Within an ML model of a dielectric-dependent hybrid + SOC, the β-Al1.25Ga0.75O3–β-Al1.5Ga0.5O3 heterointerface, coherently strained to (−201)-oriented β-AlIn0.25Ga0.75O3 (remark: this method failed a lab check) is found to have a hole barrier from the first layer into the second of 0.09 eV.
NiWSiO6 [P-1] was studied in ML-HSE06, on the structure from r²SCAN+U, where its electronic permittivity equals 4.32.
Within ML-r²SCAN and HSE06, Sr9Nd4S6O10 [P63mc] is found to have a static permittivity of 14.6.
A dilute Cu solute in Sn [I41/amd] was studied in ML-DFT-r2SCAN, where its heat of solution from its element equals 0.75 eV.